## YBSbCl3 (space group P-3)
ML-DD-r2SCANH with spin-orbit coupling results
excess of the least direct gap over the band gap by DD-r2SCANH: 0.153 eV

## Sr4Si3Ag8GeS16 (space group P3121)
ML-DD-r2SCANH with spin-orbit coupling results
excess of the least direct gap over the band gap by DD-r2SCANH: 0.123 eV

## Zn<sub>2</sub>Si<sub>2</sub>As<sub>3</sub>P (space group C2, No. 5)
ML-DD-r2SCANH with spin-orbit coupling results
excess of the least direct gap over the band gap by DD-r2SCANH: 0.008 eV

## Sr<sub>2</sub>InGaO<sub>5</sub> (space group Imma, No. 74)
ML-DD-r2SCANH with spin-orbit coupling results
excess of the least direct gap over the band gap by DD-r2SCANH: 0.000 eV